Approximate values from a learned model for real and hypothetical materials.

A (010) slab of orthorhombic Y3CP (space group #63) was studied in ML-r2SCAN meta-GGA, where its γ_surf equals 1.06 J/m2.
The (10-14) surface of Ba2TaCuO6 (space group R-3) was studied in ML-r2SCAN meta-GGA, where its γ_surf equals 1.08 J/m2.
The (15-1) surface of NaBi5Nb4O18 (space group Cm) was studied in ML-r²SCAN+rVV10, where its γ_surf equals 1.05 J/m2.
Within ML-r²SCAN+rVV10, a (010) slab of orthorhombic K2SiAs2 (space group #72) is found to have a γ_surf of 0.28 J/m2.